Properties predicted by machine learning for real and hypothetical materials

HfZn$_{15}$ intermetallic [P2] / ML-DFT (r2SCAN) / T$_{D}$: 300 K